Machine-learning estimates, not calculations

[surrogate r²SCAN+rVV10] hexagonal TiB2(0001) on a scheelite-type CaZnF4(101) substrate (remark: this method failed a lab check: work of separation): ideal work of separation = 3 J m⁻²
[surrogate r²SCAN+rVV10] orthorhombic LaOS(110) on an orthorhombic CaBr2(100) substrate: ideal work of separation = 0.56 J m⁻²
[surrogate r²SCAN+rVV10] Cmcm Fe3Al2Si4(010) on P63/mmc RhTe(10-10): ideal work of separation = 2.38 J m⁻²
[surrogate r²SCAN+rVV10] CaF2-type NiSi2(110) on a cubic Nb3Pt(110) substrate: ideal work of separation = 4.64 J m⁻²
[surrogate r²SCAN+rVV10] Pm-3m SrHg(110) on R32 Ni3Se2(10-11): ideal work of separation = 1.48 J m⁻²
[surrogate r²SCAN+rVV10] Pnma PtGe(011) on P63/mmc Ho(10-10): ideal work of separation = 3.72 J m⁻²
[surrogate r²SCAN+rVV10] orthorhombic NiGe(001) on an orthorhombic HfSi2(010) substrate: ideal work of separation = 3.05 J m⁻²
[surrogate r²SCAN+rVV10] orthorhombic IrGe(001) on a tetragonal TiAl3(101) substrate: ideal work of separation = 3.52 J m⁻²
[surrogate r²SCAN+rVV10] cubic LaPt2(110) on a cubic GaP(110) substrate (remark: this method failed a lab check: work of separation): ideal work of separation = 2.11 J m⁻²
[surrogate r²SCAN+rVV10] L12 Ni3Si(100) on an orthorhombic Rb2PtS2(001) substrate (remark: this method failed a lab check: work of separation): ideal work of separation = 0.63 J m⁻²
[surrogate r²SCAN+rVV10] hexagonal SrP(10-10) on a hexagonal LaSeF(10-10) substrate: ideal work of separation = 0.92 J m⁻²
[surrogate r²SCAN+rVV10] Ce(001)/Si-terminated CoSi(111) (FeSi type) (remark: this method has passed no lab check, and failed one on pairs that react): ideal work of separation = 3.78 J m⁻²
[surrogate r²SCAN+rVV10] cubic Mo3Si(100) on a ferroelectric orthorhombic HfO2(110) substrate (remark: this method failed a lab check: work of separation): ideal work of separation = 2.48 J m⁻²
[surrogate r²SCAN+rVV10] tetragonal MnIr(112) on an orthorhombic RuP2(010) substrate (remark: this method failed a lab check: work of separation): ideal work of separation = 3.22 J m⁻²
[surrogate r²SCAN+rVV10] Fm-3m Pd(110) on P-4m2 Ga2AsP(112) [zincblende (110)] (remark: this method failed a lab check: work of separation): ideal work of separation = 3.12 J m⁻²
[surrogate r²SCAN+rVV10] rhombohedral Bi4Se3(0001) on a tetragonal Zr2Si(211) substrate: ideal work of separation = 2.08 J m⁻²